Machine-learning estimates, not calculations

- monoclinic HfO2, P_O–Si_Hf: ML-predicted DFT-HSE06 (remark: shallow levels aren't counted) transition level (+7/+5) above E_v 1.07 eV
- CuAu-I ordered In0.5Ga0.5As (P-4m2, #115), La_Ga–v_Ga, an ordered alloy: ML-estimated DFT-HSE06 (remark: shallow levels aren't counted) double acceptor level (-1/-2) above E_v 0.45 eV
- 4H-SiC, Nb_C–Si_C: surrogate DFT-HSE06 pair binding energy for Nb_C• + Si_C× → (Nb_C–Si_C)• (> 0 is attractive) 0.12 eV
- hexagonal La2O3 (P-3m1), In on La's site next to Si on La's site: surrogate DFT-HSE06 (remark: shallow levels aren't counted) transition level (+1/-1) above E_v 4.56 eV
- rhombohedral LaAlO3 (R-3c, #167), K_La–v_La: estimated DFT-HSE06 pair binding energy for K_La′′ + v_La′ → (K_La–v_La)′′′ (> 0 is attractive) 0.43 eV
- monoclinic ZrO2 (P2_1/c, #14), Te_O–v_Zr: ML-predicted DFT-HSE06 (remark: shallow levels aren't counted) transition level (0/-2) above E_v 2.49 eV
- wurtzite GaN, F_i–N_i: ML-DFT-HSE06 (remark: shallow levels aren't counted) donor level (+1/0) above E_v 1.12 eV
- zinc-blende GaAs (F-43m, #216), Ag_Ga–Si_As: estimated DFT-HSE06 (remark: shallow levels aren't counted) double acceptor level (-1/-2) above E_v 0.76 eV
- cubic diamond (C), Cl_C–Cu_i: ML-DFT-HSE06 pair binding energy for neutral pair from neutral constituents (> 0 is attractive) 3.27 eV
- wurtzite AlN, H_i–N_i: ML-estimated DFT-HSE06 pair binding energy for H_i′ + N_i′′′ → (H_i–N_i)′′′′ (> 0 is attractive) -0.71 eV
- rutile SnO2 (P4_2/mnm, #136), diffusion of interstitial K, singly positive: ML-estimated DFT-r2SCAN migration barrier 0.29 eV
- ZnSe (F-43m), Pt migration by the interstitial mechanism, zinc-blende, charge 0: surrogate DFT-r2SCAN migration barrier 0.66 eV
- HfZrO4 (Pc), Cu on Hf's site next to interstitial Fe, an ordered alloy: ML-DFT-HSE06 pair binding energy for E_F at the CBM (> 0 is attractive) 0.24 eV
- diamond cubic Si (Fd-3m), interstitial Li next to interstitial N: surrogate DFT-HSE06 pair binding energy for E_F at the VBM (> 0 is attractive) 0.19 eV
- h-BN, As_B–C_B: estimated DFT-HSE06 (remark: shallow levels aren't counted) acceptor level (0/-1) above E_v 4.55 eV
- diamond-cubic Ge, Ga_Ge–Be_i: surrogate DFT-HSE06 pair binding energy for Ga_Ge′ + Be_i•• → (Ga_Ge–Be_i)• (> 0 is attractive) 0.87 eV